{"formula": "SrCaSi", "sg": "Pnma, #62", "case": "strontium-site vacancy", "xc": "ML-HSE06", "remark": "further charges may be stable", "transition level below conduction band (0/-1) [eV]": 0.81}
{"formula": "ZnNbF7", "sg": "Pa-3, #205", "case": "substitutional tantalum impurity at the niobium site", "xc": "ML-DD-RSH-CAM", "remark": "further charges may be stable", "transition level below conduction band (0/-1) [eV]": 1.15}
{"formula": "GaNbO4", "sg": "C2/m", "case": "interstitial H", "xc": "ML-DD-RSH-CAM", "remark": "further charges may be stable", "transition level below conduction band (0/-1) [eV]": 0.78}
{"formula": "aluminum phosphide", "sg": "C2/m, #12", "case": "substitutional carbon impurity at the phosphorus site", "xc": "ML-HSE06", "remark": "further charges may be stable", "transition level below conduction band (0/-1) [eV]": 2.01}
{"formula": "hafnium disulfide", "sg": "R-3m, #166", "case": "substitutional aluminum impurity at the hafnium site", "xc": "ML-r2SCAN+rVV10 with HSE06 band edges", "remark": "further charges may be stable", "transition level below conduction band (0/-1) [eV]": 1.57}
{"formula": "tin telluride", "sg": "Pnma, #62", "case": "substitutional nitrogen impurity at the tin site", "xc": "ML-HSE06", "remark": "further charges may be stable", "transition level below conduction band (0/-1) [eV]": 0.34}
{"formula": "ordered BeGe0.5Sn0.5P2", "sg": "I-4, #82", "case": "phosphorus-site vacancy", "xc": "ML-r2SCAN with HSE06 band edges", "remark": "further charges may be stable", "transition level below conduction band (0/-1) [eV]": 0.46}
{"formula": "PtSi3As2", "sg": "P1, #1", "case": "substitutional oxygen impurity at the arsenic site", "xc": "ML-HSE06", "remark": "further charges may be stable", "transition level below conduction band (0/-1) [eV]": 0.10}
{"formula": "Be4ZnTe5", "sg": "R3m, #160", "case": "tellurium antisite on the beryllium site", "xc": "ML-r2SCAN+rVV10 with HSE06 band edges", "remark": "further charges may be stable", "transition level below conduction band (0/-1) [eV]": 1.10}
{"formula": "LiSi2N3", "sg": "Cmc21, #36", "case": "substitutional carbon impurity at the nitrogen site", "xc": "ML-r2SCAN with HSE06 band edges", "remark": "further charges may be stable", "transition level below conduction band (0/-1) [eV]": 4.58}
{"formula": "strontium metatantalate", "sg": "C2/c, #15", "case": "substitutional lithium impurity at the strontium site", "xc": "ML-r2SCAN with HSE06 band edges", "remark": "further charges may be stable", "transition level below conduction band (0/-1) [eV]": 4.07}
{"formula": "ordered Ge0.25Si0.75O2", "sg": "P3221, #154", "case": "native oxygen interstitial", "xc": "ML-HSE06", "remark": "further charges may be stable", "transition level below conduction band (0/-1) [eV]": 3.15}